Machine-learning estimates, not calculations

Q: What does ML-estimated HSE06 give for potassium at the aluminum position neighboring a cobalt interstitial defect in alpha-aluminum oxide (R-3c)?
A: The binding energy (positive if they attract) (between neutral defects) is 8.9 eV.

Task: estimate the ML-estimated HSE06 result for boron at the lanthanum position neighboring a copper interstitial defect in rhombohedral perovskite LAO.
Answer: binding energy (positive if they attract) (B_La(+1) + Cu_i(+3) → B_La–Cu_i(+4)) 1.21 eV

Q: What does ML-HSE06 give for La on Ga's site next to interstitial Cu in zinc-blende GaAs (F-43m)?
A: The binding energy (positive if they attract) (La_Ga(0) + Cu_i(+1) → La_Ga–Cu_i(+1)) is 0.22 eV.

Q: What does ML-estimated HSE06 give for In on C's site next to P on C's site in C (Fd-3m) (remark: shallow levels aren't counted)?
A: The transition level above valence band (+1/0) is 1.01 eV.

Task: estimate the estimated HSE06 result for boron at the calcium position neighboring lanthanum at the calcium position in fluorite calcium fluoride.
Answer: binding energy (positive if they attract) (B_Ca(-2) + La_Ca(0) → B_Ca–La_Ca(-2)) 1.46 eV

Q: What does ML-HSE06 give for molybdenum at the silicon position neighboring tellurium at the carbon position in 4H-silicon carbide (remark: shallow levels aren't counted)?
A: The transition level above valence band (0/-1) is 2.9 eV.

Q: What does ML-predicted HSE06 give for germanium at the silicon position neighboring zirconium at the silicon position in β-silicon nitride (P6_3/m)?
A: The binding energy (positive if they attract) (Ge_Si(-2) + Zr_Si(0) → Ge_Si–Zr_Si(-2)) is 0.65 eV.

Task: estimate the ML-estimated HSE06 result for an oxygen-on-silicon antisite neighboring sulfur at the oxygen position in α-quartz silica (P3_221) (remark: shallow levels aren't counted).
Answer: transition level below conduction band (-1/-2) 1.99 eV

Q: What does ML-predicted r2SCAN give for Ge migration by the interstitial mechanism in ZrSiO4 (I41/amd) (zircon-type, charge +4)?
A: The migration barrier is 1.04 eV.

Q: What does estimated HSE06 give for calcium at the zinc position neighboring molybdenum at the zinc position in zincblende zinc sulphide (F-43m) (remark: shallow levels aren't counted)?
A: The transition level above valence band (0/-1) is 3.16 eV.

Task: estimate the ML-predicted HSE06 result for Cl on O's site next to N on O's site in Si2N2O (Cmc21).
Answer: binding energy (positive if they attract) (Cl_O(-1) + N_O(-1) → Cl_O–N_O(-2)) -0.33 eV

Task: estimate the estimated HSE06 result for a hydrogen interstitial defect neighboring a lithium interstitial defect in 2H-aluminum nitride (remark: shallow levels aren't counted).
Answer: transition level above valence band (+2/0) 2.59 eV

Q: What does estimated HSE06 give for a vacancy of O next to interstitial Cr in wurtzite ZnO (P63mc) (remark: shallow levels aren't counted)?
A: The transition level below conduction band (+4/+3) is 2.18 eV.

Q: What does ML-estimated HSE06 give for aluminum at the boron position neighboring calcium at the boron position in cubic boron arsenide (remark: shallow levels aren't counted)?
A: The transition level above valence band (+1/0) is 0.33 eV.

Q: What does surrogate HSE06 give for Be on Ga's site next to a vacancy of Ga in InGaZnO4 (P2/m) (an ordered alloy) (remark: shallow levels aren't counted)?
A: The transition level above valence band (-3/-4) is 2.39 eV.

Task: estimate the surrogate HSE06 result for O on Ti's site next to Zn on Ti's site in rutile TiO2 (P42/mnm) (remark: shallow levels aren't counted).
Answer: transition level above valence band (-1/-2) 1.28 eV

Task: estimate the surrogate HSE06 result for niobium at the molybdenum position neighboring niobium at the molybdenum position in molybdenite (molybdenum disulphide) (P6_3/mmc).
Answer: binding energy (positive if they attract) (between neutral defects) -0.53 eV

Q: What does surrogate r2SCAN give for diffusion of the Ni_Al-Va_Al complex in fcc aluminum?
A: The migration barrier is 0.93 eV.

Q: What does ML-r2SCAN give for Au migration by the interstitial mechanism in YF3 (Pnma) (orthorhombic, charge +1)?
A: The migration barrier is 1.18 eV.

Task: estimate the ML-estimated r2SCAN result for platinum interstitial migration in bixbyite scandia (q = +4).
Answer: migration barrier 2.25 eV

Q: What does estimated r2SCAN give for vanadium migration by the interstitial mechanism in BeO (P63mc) (wurtzite, charge +2)?
A: The migration barrier is 1.93 eV.

Q: What does ML-estimated HSE06 give for Mo on In's site next to N on P's site in zinc-blende InP (F-43m)?
A: The binding energy (positive if they attract) (Mo_In(+2) + N_P(0) → Mo_In–N_P(+2)) is 0.09 eV.

Task: estimate the ML-estimated HSE06 result for boron at the hafnium position neighboring niobium at the hafnium position in monoclinic hafnia (P2_1/c).
Answer: binding energy (positive if they attract) (B_Hf(-1) + Nb_Hf(-1) → B_Hf–Nb_Hf(-2)) 0.09 eV

Q: What does ML-r2SCAN give for phosphorus interstitial migration in zincblende gallium antimonide (q = +1)?
A: The migration barrier is 0.65 eV.

Q: What does ML-predicted r2SCAN give for Sb migration by the vacancy mechanism in CoSi2 (Fm-3m) (fluorite-type, on Co's site, paired with a vacancy of Co)?
A: The migration barrier is 2.82 eV.

Task: estimate the surrogate HSE06 result for tellurium at the oxygen position neighboring a manganese interstitial defect in baddeleyite (zirconium dioxide) (remark: shallow levels aren't counted).
Answer: transition level above valence band (+6/+5) 0.96 eV

Q: What does estimated HSE06 give for a substitutional palladium atom neighboring a substitutional sulfur atom in diamond-cubic germanium (remark: shallow levels aren't counted)?
A: The transition level above valence band (+2/+1) is 0.04 eV.

Task: estimate the estimated HSE06 result for lanthanum at the gallium position neighboring a hydrogen interstitial defect in hexagonal gallium nitride.
Answer: binding energy (positive if they attract) (between neutral defects) 0.66 eV

Q: What does surrogate HSE06 give for a nitrogen interstitial defect neighboring a vanadium interstitial defect in diamond cubic silicon?
A: The binding energy (positive if they attract) (N_i(0) + vanadium_i(+1) → N_i–vanadium_i(+1)) is 2.13 eV.

Q: What does ML-predicted HSE06 give for In on Zr's site next to S on O's site in HfZrO4 (Pc) (an ordered alloy) (remark: shallow levels aren't counted)?
A: The transition level below conduction band (+1/-1) is 3.32 eV.

Task: estimate the ML-estimated HSE06 result for scandium interstitial migration in zincblende cadmium telluride (q = +1).
Answer: migration barrier 0.94 eV

Q: What does ML-estimated HSE06 give for molybdenum at the silicon position neighboring a nitrogen interstitial defect in hafnium silicate (HfSiO4) (I4_1/amd)?
A: The binding energy (positive if they attract) (Mo_Si(+1) + N_i(-1) → Mo_Si–N_i(0)) is 1.76 eV.